Machine-learning estimates, not calculations

ML-estimated HSE06 hybrid DFT run on monoclinic O2Zr in No. 14, barium–sodium complex (Ba(Zr)–Na(Zr)) (remark: shallow levels aren't counted) finished: transition level above valence band (-1/-3) = 1.85 eV
estimated HSE06 hybrid DFT run on α-Al2O3 in No. 167, pair made of tellurium at the oxygen position and a vanadium interstitial (remark: shallow levels aren't counted) finished: transition level above valence band (+5/+3) = 0.89 eV
ML-HSE06 hybrid DFT run on GaInO4Zn in No. 10, manganese–nitrogen complex (Mn(Zn)–N(i)), ordered arrangement of the alloy atoms (remark: shallow levels aren't counted) finished: transition level above valence band (+2/+1) = 1.12 eV
ML-predicted HSE06 hybrid DFT run on α-quartz O2Si, silver–carbon complex (Ag(Si)–C(i)) (remark: shallow levels aren't counted) finished: transition level above valence band (-3/-5) = 7.35 eV
estimated HSE06 hybrid DFT run on h-boron nitride, boron-site zinc next to a boron-site vacancy (remark: shallow levels aren't counted) finished: transition level above valence band (-1/-2) = 3.36 eV
estimated HSE06 hybrid DFT run on monoclinic HfO2, arsenic–indium complex (As(O)–In(Hf)) (remark: shallow levels aren't counted) finished: transition level above valence band (+4/+2) = 1.95 eV
ML-predicted HSE06 hybrid DFT run on beta-Ga2O3 in C2/m, Ca on Ga's site next to Sn on Ga's site (remark: shallow levels aren't counted) finished: transition level above valence band (+1/0) = 0.48 eV
ML-predicted HSE06 hybrid DFT run on 4H-SiC in P63mc, interstitial H next to interstitial K (remark: shallow levels aren't counted) finished: transition level above valence band (+2/0) = 1.33 eV